Formula  Space group  Theory  Absorption of a small sphere in water (700 to 1350 nm) [μm²/μm³]
Al<sub>4</sub>NiRuY<sub>2</sub>  Amm2  ML-r²SCAN  5.92
PtSiZn<sub>6</sub>  Pmm2  ML-r²SCAN  3.90